compound, space group, system, method, remark, result
Ru3Mg gate on amorphous HfO2, -, -, ML-r²SCAN, a learned potential made the glass; this method failed a lab check, effective work function 3.6 eV
AgCl(100)/NiO(100) heterojunction, -, -, ML-r2SCAN+rVV10 with HSE06 band edges, -, valence offset (film less substrate) -0.1 eV
Fe4Ge3B2, "P4/mmm, #123", "neutral Fe monovacancy (V(Fe)), under iron-rich conditions", ML-r²SCAN, -, formation energy 0.7 eV
amorphous TiSiAlSrOx (Ti:Si:Al:Sr = 43:32:19:6), -, -, an ML model of a learned potential, -, density 3.2 g/cm³